Machine-learning estimates, not calculations

P on O's site next to Sc on Hf's site in HfO2 (Pca21) was studied in ML-estimated HSE06, where its binding energy in the neutral charge state equals 2.46 eV.
A Fe_i interstitial paired with a H_i interstitial in wurtzite GaN was studied in ML-estimated HSE06, where its fixed-charge binding energy (q = 0) equals 1.4 eV.